Surrogate-model predictions

## InGaZnO4 (P2/m), Ag on In's site next to interstitial O, an ordered alloy
estimated HSE06 results
E_b for neutral pair from neutral constituents (positive means attraction): 1.03 eV

## baddeleyite-type HfO2, complex formed by K replacing Hf and S replacing O
ML-predicted HSE06 results
E_b for neutral pair from neutral constituents (positive means attraction): 4.03 eV

## cuprite (Cu2O), complex formed by Cl replacing O and Cl replacing O
ML-HSE06 results
E_b for Cl(O)⁺¹ + Cl(O)⁺¹ → (Cl(O)-Cl(O))⁺² (positive means attraction): -0.41 eV

## wurtzite GaN (No. 186), complex formed by Si replacing Ga and O at an interstitial site
ML-estimated HSE06 results
E_b for Fermi level at the valence band maximum (positive means attraction): -0.1 eV

## monoclinic Hf1 O4 Zr1 (No. 7), complex formed by Ga replacing Zr and La replacing Hf, alloy in an ordered configuration
ML-estimated HSE06 results
E_b for Fermi level in the middle of the gap (positive means attraction): 0.13 eV

## 4H-SiC, complex formed by Ti replacing C and Cl at an interstitial site
ML-estimated HSE06 results
E_b for Fermi level in the middle of the gap (positive means attraction): 0.92 eV

## wurtzite ZnO, complex formed by Si replacing O and Ta replacing Zn
ML-estimated HSE06 results
E_b for Si(O)⁰ + Ta(Zn)⁺³ → (Si(O)-Ta(Zn))⁺³ (positive means attraction): 0.57 eV

## Si-I, complex formed by Ag at a substitutional site and Ag at a substitutional site
ML-HSE06 results
E_b for neutral pair from neutral constituents (positive means attraction): 1.71 eV

## alpha-quartz SiO2 (No. 154), complex formed by Ca replacing Si and Sn replacing Si
ML-predicted HSE06 results
E_b for Ca(Si)⁻² + Sn(Si)⁰ → (Ca(Si)-Sn(Si))⁻² (positive means attraction): 0.02 eV

## wurtzite AlN (No. 186), complex formed by As replacing N and Sc replacing Al
ML-estimated HSE06 results
E_b for As(N)⁺¹ + Sc(Al)⁰ → (As(N)-Sc(Al))⁺¹ (positive means attraction): 0.17 eV

## rutile SnO2 (No. 136), complex formed by P replacing Sn and Li at an interstitial site
ML-predicted HSE06 results
E_b for P(Sn)⁺¹ + Li(i)⁺¹ → (P(Sn)-Li(i))⁺² (positive means attraction): -0.01 eV

## monoclinic ZrO2 (No. 14), complex formed by Ba replacing Zr and Ge replacing Zr
ML-predicted HSE06 results
E_b for Ba(Zr)⁰ + Ge(Zr)⁰ → (Ba(Zr)-Ge(Zr))⁰ (positive means attraction): 1.46 eV

## beta-Ga2O3 (No. 12), complex formed by Ca replacing Ga and Si replacing Ga
ML-predicted HSE06 results
E_b for neutral pair from neutral constituents (positive means attraction): 3.98 eV

## corundum (Al2O3), complex formed by Y replacing Al and Zr replacing Al
ML-HSE06 results
E_b for Fermi level in the middle of the gap (positive means attraction): 0.19 eV

## cubic InP (No. 216), complex formed by Al replacing In and Si replacing In
ML-estimated HSE06 results
E_b for neutral pair from neutral constituents (positive means attraction): -0.06 eV

## ZB GaAs, complex formed by Cu replacing Ga and O at an interstitial site
ML-predicted HSE06 results
E_b for Fermi level at the conduction band minimum (positive means attraction): 0.03 eV

## CuAu-I ordered InGaAs2 (No. 115), complex formed by C replacing In and Zr replacing Ga, alloy in an ordered configuration
ML-predicted HSE06 results
E_b for C(In)⁺¹ + Zr(Ga)⁺¹ → (C(In)-Zr(Ga))⁺² (positive means attraction): 0.01 eV

## 3C-GaP, complex formed by the Ga vacancy and Li at an interstitial site
estimated HSE06 results
E_b for V(Ga)⁰ + Li(i)⁺¹ → (V(Ga)-Li(i))⁺¹ (positive means attraction): 0.36 eV

## hafnon (HfSiO4), complex formed by Ga replacing O and antisite Si on the Hf sublattice
ML-predicted HSE06 results
E_b for Ga(O)⁺³ + Si(Hf)⁰ → (Ga(O)-Si(Hf))⁺³ (positive means attraction): 3.17 eV

## C-type Y2O3, complex formed by Sn replacing Y and Cu at an interstitial site
surrogate HSE06 results
E_b for neutral pair from neutral constituents (positive means attraction): 2.46 eV

## sinoite (Si2N2O), complex formed by C replacing Si and Y replacing Si
ML-HSE06 results
E_b for C(Si)⁰ + Y(Si)⁰ → (C(Si)-Y(Si))⁰ (positive means attraction): 1.27 eV

## 2H-MoS2, complex formed by Ta replacing Mo and Ti replacing Mo
ML-predicted HSE06 results
E_b for Ta(Mo)⁻¹ + Ti(Mo)⁻¹ → (Ta(Mo)-Ti(Mo))⁻² (positive means attraction): -0.48 eV

## h-BN (No. 194), complex formed by Ta replacing B and O at an interstitial site
ML-predicted HSE06 results
E_b for Ta(B)⁺² + O(i)⁰ → (Ta(B)-O(i))⁺² (positive means attraction): 1.31 eV

## cubic C (No. 227), complex formed by P at a substitutional site and H at an interstitial site
ML-estimated HSE06 results
E_b for Fermi level at the conduction band minimum (positive means attraction): 1 eV